{"formula": "TiW₃(PO₄)₆(112) surface", "sg": "P1", "case": "from the bulk band edges", "xc": "ML-r²SCAN+U", "ionization potential (IP) [eV]": 7.1}
{"formula": "CuInS₂ (copper indium disulfide)", "sg": "P4̄m2", "case": "magnesium replacing indium", "xc": "ML-r²SCAN with HSE06 band edges", "remark": "further charges may be stable", "(0/-1) charge transition level above the VBM [eV]": 0.0}
{"formula": "Ge in the Co matrix (T = 500 K)", "xc": "ML-DFT-r2SCAN", "segregation free energy at grain boundaries (ΔF_seg) [eV]": -0.3}
{"formula": "amorphous S90Al10 oxynitride with 6% N", "xc": "ML-DFT-r2SCAN", "remark": "a learned potential made the glass", "estimated gap with tail states [eV]": 3.8}
{"formula": "bismuth ruthenium oxide BiRu₂O₇", "sg": "C2/c", "xc": "ML-r²SCAN+rVV10", "estimated band gap [eV]": 0.0}
{"formula": "Nb3Pb on amorphous HfSiO4 with 4.5 O/nm² between them", "xc": "ML-DFT-r2SCAN", "remark": "a learned potential made the glass", "unrelaxed interfacial separation energy per unit area [J/m²]": 1.4}
{"formula": "Li₂Y₂Sn₂Mo₉O₂₄", "sg": "R3m", "xc": "ML-r²SCAN+rVV10", "shear modulus [GPa]": 42}
{"formula": "La₂SiO₅(010) [P2₁/c] deposited on BiAlO₃(112̄0) [R3c]", "xc": "ML-r²SCAN+rVV10", "remark": "this method failed a lab check", "work of interfacial separation [J/m²]": 1.5}
{"formula": "Fe15Co16Sn4Ru5", "sg": "P-6", "xc": "ML-DFT-r2SCAN", "E_form [eV/atom]": 0.0}
{"formula": "In₀.₁₂₅Al₀.₅₆₂₅Ga₀.₃₁₂₅Sb/Al₀.₁₂₅Ga₀.₈₇₅As₀.₃₇₅Sb₀.₆₂₅ heterojunction, coherently strained to (001)-oriented InP", "xc": "ML-HSE06 + SOC", "remark": "this method failed a lab check", "VBO (In₀.₁₂₅Al₀.₅₆₂₅Ga₀.₃₁₂₅Sb relative to Al₀.₁₂₅Ga₀.₈₇₅As₀.₃₇₅Sb₀.₆₂₅) [eV]": 0.2}
{"formula": "Ta₀.₇La₀.₃O₂.₂/1L-MoSe₂ heterojunction", "xc": "ML-r²SCAN with hybrid band edges", "remark": "a learned potential made the glass; this method failed a lab check", "conduction band offset (Ta₀.₇La₀.₃O₂.₂ relative to MoSe₂) [eV]": 1.5}
{"formula": "Ba₄Te₂P", "sg": "I4̄2d", "xc": "ML-r²SCAN+rVV10", "E_form [eV/atom]": -1.6}
{"formula": "SrPd₂Zn₉ intermetallic", "sg": "I4₁/amd", "xc": "ML-DFT-r2SCAN", "ωp [eV]": 3.8}
{"formula": "Ge(CN2)2", "sg": "Pbcn", "xc": "ML-DFT-HSE06", "ε∞": 3.3}
{"formula": "barium aluminum oxide Ba₂Al₂O₅", "sg": "Fmmm", "case": "barium monovacancy, at the chemical potential limit most favorable to the defect", "xc": "ML-r²SCAN with HSE06 band edges", "remark": "further charges may be stable", "defect formation energy E^f for a mid-gap Fermi level [eV]": 0.6}
{"formula": "AlN(0001̄) contacted by Cu₂As", "xc": "ML-r²SCAN with HSE06 band edges", "remark": "this method failed a lab check", "ΦBn [eV]": 3.6}
{"formula": "magnesium manganese arsenide MgMn₄As₂", "sg": "P4₂/mnm", "xc": "ML-DFT-r2SCAN", "ωp [eV]": 2.0}
{"formula": "Sr2BiTaO6", "sg": "P21", "case": "temperature: 300", "xc": "ML-DFT-r2SCAN", "isotopically pure average lattice thermal conductivity at 300 K (r2SCAN, BTE) [W/m·K]": 1.6}
{"formula": "Mn₂GeO₃", "sg": "C2/m", "case": "temperature: 300", "xc": "ML-DFT-r2SCAN", "isotopically pure average lattice thermal conductivity at 300 K (r2SCAN, BTE) [W/m·K]": 4}
{"formula": "Ga₀.₃₁₂₅In₀.₆₈₇₅P/GaSb₀.₁₂₅As₀.₈₇₅ heterojunction, coherently strained to (001)-oriented AlAs₀.₅₅Sb₀.₄₅", "xc": "ML-HSE06 + SOC", "remark": "this method failed a lab check", "VBO (In₀.₆₈₇₅Ga₀.₃₁₂₅P relative to GaAs₀.₈₇₅Sb₀.₁₂₅) [eV]": -0.6}
{"formula": "Ag₂CdSiTe₄", "sg": "I4̄2m", "case": "silver vacancy (V_Ag) diffusion, ion charge: 1, path: the easiest", "xc": "ML-HSE06 on a learned potential's paths", "diffusion energy barrier [eV]": 0.6}
{"formula": "Be₃V deposited on SiO₂", "xc": "ML-DFT-r2SCAN", "remark": "a learned potential made the glass", "unrelaxed interfacial separation energy per unit area [J/m²]": 2.0}
{"formula": "NaF(100) [Fm3̄m] covered by Zr₃GeO₈(001) [I4̄2m]", "xc": "ML-r²SCAN+rVV10 with HSE06 band edges", "VBO (Zr₃GeO₈ relative to NaF) [eV]": 1.5}
{"formula": "CeAlTlZnAu(101̄4) surface", "sg": "R3m", "xc": "ML-DFT-r2SCAN", "surface energy [J/m²]": 0.9}